C2CuZr4 in Cmcm, No. 63; ML-r2SCAN; mean interband ε″ (800–2500 nm) 32.5
CrIrZr2 in I4/mmm, No. 139; ML-r2SCAN; mean interband ε″ (800–2500 nm) 39.9
MnPt2Ta in I4/mmm, No. 139; ML-r2SCAN; mean interband ε″ (800–2500 nm) 26.8
Ir2LaZn2 in I4/mmm, No. 139; ML-r2SCAN; mean interband ε″ (800–2500 nm) 27.8